Learned estimates of DFT results for possibly hypothetical materials (not first-principles results)

Calculations on Ca in Pt at 550 K with ML-r2SCAN yield a grain boundary segregation free energy of -0.84 eV.